# A fitted model's guesses for real and hypothetical materials (not calculations)

Task: estimate the ML-r²SCAN with HSE06's shift result for a-Hf-Y-Si-O-N (cation ratio Hf:Y:Si = 83:9:8, N/(N+O) = 0.34) (remark: a learned potential made the glass; this method failed a lab check).
Answer: predicted E_Tauc 3.65 eV

Q: What does ML-r²SCAN with HSE06's shift give for a-Hf-Si-O-N (cation ratio Hf:Si = 50:50, N/(N+O) = 0.34) (remark: a learned potential made the glass; this method failed a lab check)?
A: The predicted E_Tauc is 4.12 eV.

Q: What does ML-r²SCAN with HSE06's shift give for a-Zr–Te–Se (55 at.% Zr, 19 at.% Te and 26 at.% Se) (remark: a learned potential made the glass; this method failed a lab check)?
A: The predicted E_Tauc is 2.37 eV.

Q: What does ML-r²SCAN with HSE06's shift give for a-Si–As–Se (29 at.% Si, 14 at.% As and 57 at.% Se) (remark: a learned potential made the glass; this method failed a lab check)?
A: The predicted E_Tauc is 2.23 eV.

Q: What does ML-r²SCAN with HSE06's shift give for amorphous Si9S50Se41 (remark: a learned potential made the glass; this method failed a lab check)?
A: The predicted E_Tauc is 1.88 eV.

Task: estimate the ML-r²SCAN with HSE06's shift result for a-TeHfZrAlOx (Te:Hf:Zr:Al = 43:22:18:17) (remark: a learned potential made the glass; this method failed a lab check).
Answer: predicted E_Tauc 3.97 eV

Q: What does ML-r²SCAN with HSE06's shift give for a-Ge–As–Se (36 at.% Ge, 22 at.% As and 42 at.% Se) (remark: a learned potential made the glass; this method failed a lab check)?
A: The predicted E_Tauc is 0.98 eV.

Task: estimate the ML-r²SCAN with HSE06's shift result for a-SiBOx (Si:B = 67:33) (remark: a learned potential made the glass; this method failed a lab check).
Answer: predicted E_Tauc 8.22 eV

Q: What does ML-r²SCAN with HSE06's shift give for a-Hf–Se (45 at.% Hf and 55 at.% Se) (remark: a learned potential made the glass; this method failed a lab check)?
A: The predicted E_Tauc is 2.59 eV.

Q: What does ML-r²SCAN with HSE06's shift give for a-GaBPOx (Ga:B:P = 64:31:5) (remark: a learned potential made the glass; this method failed a lab check)?
A: The predicted E_Tauc is 4.38 eV.

Task: estimate the ML-r²SCAN with HSE06's shift result for amorphous niobium zirconium germanium oxide (Zr/(Nb+Zr+Ge) = 0.12, Ge/(Nb+Zr+Ge) = 0.07) (remark: a learned potential made the glass; this method failed a lab check).
Answer: predicted E_Tauc 4.21 eV

Q: What does ML-r²SCAN with HSE06's shift give for a-Ga–Zr–S (27 at.% Ga, 21 at.% Zr and 52 at.% S) (remark: a learned potential made the glass; this method failed a lab check)?
A: The predicted E_Tauc is 2.08 eV.